Estimates from a network trained on simulations for possibly hypothetical materials.

[ML-r2SCAN+rVV10 with HSE06 band edges] CuZn(110) coating on CaMoO₄(112): electron barrier = 0.71 eV
[ML-r²SCAN] LaOs2 on ZnO(10-10): interface energy = -3.03 J/m²
[ML-r²SCAN] orthorhombic CaCo₅Pt₂ [No. 71]: formation energy = -0.17 eV/atom
[ML-r²SCAN] Zr5Al4 [P63/mcm]: predicted band gap = 0.00 eV
[ML-r²SCAN] glassy Si₀.₆₉Al₀.₃₁O₁.₀₄N₀.₅₄ (remark: a learned potential made the glass): formation energy = -2.25 eV/atom
[ML-r2SCAN+rVV10] glassy ZrO₂-BaO-HfO₂ (34 mol% BaO and 31 mol% HfO₂, balance ZrO₂) (remark: a learned potential made the glass): Young's modulus = 83 GPa
[ML-r2SCAN+rVV10] triclinic C₅H₈In₄O₆ [No. 2]: predicted band gap = 2.86 eV
[ML-r²SCAN] tetragonal CePd₂Si₂ [No. 139]: plasma frequency = 3.90 eV
[ML-r2SCAN and r2SCAN+rVV10] tetragonal CeTh₃O₈ [No. 137]: static dielectric constant = 24.7
[ML-PBEsol] hexagonal neptunium monotelluride (NpTe) [No. 194], (10-11) surface: surface energy = 0.79 J/m2
[ML-r2SCAN+rVV10] amorphous Ga51Si49 oxynitride with 43% N (remark: a learned potential made the glass): density = 3.88 g/cm³
[ML-r2SCAN+U] sillenite Bi₁₂CoO₂₀: electron effective mass = 4.7 m_e
[ML-r2SCAN+rVV10] amorphous Na41In34Zn25 oxide (remark: a learned potential made the glass): formation energy = -1.71 eV/atom
[ML-r2SCAN+rVV10] orthorhombic AlGaN₂(100) [wurtzite (11-20)]/monoclinic CuAl(11-2) junction (remark: this method failed a lab check): work of separation = 2.33 J/m²
[ML-r²SCAN] tetragonal Na₄UO₅ [No. 87], (100) surface, from the bulk band edges: ionization potential = 4.41 eV
[ML-r2SCAN+rVV10] rhombohedral antimony (Sb) [No. 166], dilute Ba dopant: heat of solution from its element = -1.12 eV
[ML-HSE06] orthorhombic Zn₃Mo(CN₃)F₇ [No. 18]: electronic permittivity = 2.61
[ML-r2SCAN with HSE06 band edges] CdZnTe₂(110)/NbIr interface (remark: this method failed a lab check): electron barrier = 0.45 eV
[ML-r²SCAN] Hf₃Sr on an a-HfO₂ substrate (remark: a learned potential made the glass; this method failed a lab check): effective work function = 3.25 eV
[ML-RPBE] orthorhombic Cr₂VS₄ [No. 55], (041) surface: adsorption energy of OH by RPBE = -0.21 eV
[ML-r²SCAN] Ba(IO3)2 [Pbcn]: formation energy = -1.17 eV/atom
[ML-r2SCAN with HSE06 band edges] InGaP₂(001)/Ni₂In₃ interface (remark: this method failed a lab check): electron barrier = 0.90 eV
[ML-r²SCAN] orthorhombic Mg₂InAsN₄ [No. 31]: mean lattice thermal conductivity with one isotope of each element at 300 K by the Boltzmann equation in r2SCAN = 41 W/(m K)
[ML-r2SCAN with hybrid band edges] a-Sc₀.₇Ta₀.₃O₁.₈/MoS₂ monolayer insulator-semiconductor interface (remark: a learned potential made the glass; this method failed a lab check): electron barrier = 2.13 eV